Estimates, from a fitted model

# ML-estimated band gap [electron-volts]; ML-estimated fusion temperature [K]; ML-estimated zero-frequency dielectric constant
KTa0.97As0.03O3 | 3.50 2090 479
Cs₂AgBiBr₁.₃₁I₄.₆₉ | 1.99 792 12.7
CuGa₀.₆Fe₀.₄O₂ | 1.91 1526 12.8
Ga₂GeO | 1.01 935 21.2
RbInRu₃O₈ | 0.60 1511 16.1
Mn₂.₅₇Cu₀.₄₃O₄ | 1.57 1609 13.3
MgAs₁₅ | 0.93 805 19.6
In₈Te₁₂.₆₅S₂.₃₅ | 1.08 922 21.9